ML-r²SCAN+rVV10 gives the silver–indium anti-site defect pair in AgIn3P2S2 (#115) (charge: 0) a formation energy of a close antisite pair of 0.91 eV.